The numbers that follow are not calculations or measurements: all are machine-learned estimates of what the specified method would give. Some random noise has been added.

Q: What is the ML-estimated r²SCAN bulk-to-interface segregation energy for substitutional B at the boundary between Si(001) and a film of amorphous HfSiO4 (remark: an idealized interface; a learned potential made the glass)? A: about -0.62 eV.
When the complex formed by zinc at an interstitial site and titanium-site niobium (Zn_i–Nb_Ti) in rutile (titanium dioxide) is treated with ML-estimated HSE, the binding energy E_b (positive means attraction) for neutral defects is 0.2 eV.
For Pt(111) bonded to ZrO2(001) (baddeleyite type) with 11.2 Mg atoms per square nanometre in between (remark: not checked against measurements), we find the ML-estimated r²SCAN film-substrate work of separation (including relaxation, with the impurity remaining on the surface where it is more stable) to be about 1.6 J/m².
Within the ML-estimated r²SCAN approximation, the relaxed work of separation (impurity left on the energetically preferred surface) for Ir(111) on fluorite-type CeO2(111) with Cl at 10.1 atoms per nm² where the two meet (remark: not checked against measurements) takes the value about 0.22 J/m².
Going by ML-estimated r²SCAN, the film-substrate work of separation (including relaxation, with the impurity remaining on the surface where it is more stable) for Mo(110) bonded to TiO2-terminated cubic perovskite-type SrTiO3(001) with 0.78 ML of Ti in between (remark: not checked against measurements) should be about 3.13 J/m².
The entry for Na on Ge's site next to interstitial N in diamond-cubic Ge (Fd-3m) records the ML-estimated HSE pairing energy for neutral defects (positive = bound) as 2.2 eV.
Applied to the Co_i defect at the CaGe/Si(110) interface (remark: an idealized interface), ML-estimated r²SCAN gives the interfacial segregation energy as about -1.8 eV.
ML-estimated HSE E_bind (neutral defects, positive if bound) for F on O's site next to interstitial Nb in β-Ga2O3 (C2/m): about -1.2 eV.
Checked the ML-estimated HSE neutral-interstitial binding energy for an interstitial O atom attached to a monovacancy with two Si substituted in its first shell in diamond-cubic Ge (Fd-3m) and got 3.5 eV.
This section concerns substitutional In sitting between the CoSi film and the Si(111) surface (remark: an idealized interface), whose interface segregation energy in ML-estimated r²SCAN is about -1.2 eV.
For an extra Zn atom between lattice sites attached to the In4V cluster in silicon-I, ML-estimated HSE gives the sequential binding energy (energy with which the preformed neutral cluster holds one further neutral interstitial) as 1.7 eV.
Applied to S_F-Zr_Ca in fluorite CaF2, ML-estimated HSE gives the binding energy (positive if they attract) (between neutral defects) as 6.0 eV.
When the complex formed by O in an interstitial position and W in an interstitial position in cadmium telluride (CdTe) is treated with ML-estimated HSE, the binding energy (positive if they attract) (between neutral defects) is about 4.18 eV.
Within ML-estimated HSE, the total neutral-cluster binding energy for the vacancy-dopant cluster B2Zn2V in Si comes to about 4.9 eV.
Evaluating the binding energy E<sub>b</sub> (energy cost of separating the pair) for neutral pair from neutral constituents for the Fe<sub>i</sub>-Sc<sub>Si</sub> associate in zinc-blende SiGe (ordered alloy structure) with ML-estimated HSE gives about 1.6 eV.
With exchange and correlation described by ML-estimated r²SCAN, the interfacial work of separation for the TiN(001)-on-anti-CdI2-type Ta2C(01-11) interface carrying 6.7 Cl atoms per square nanometre (remark: not checked against measurements) is 0.2 J/m².
